{"compound": "Rb₄Al₃Ge₃O₁₂(NO₂)", "space_group": "Cc", "method": "ML-r2SCAN", "E_form [eV atom⁻¹]": -2.2}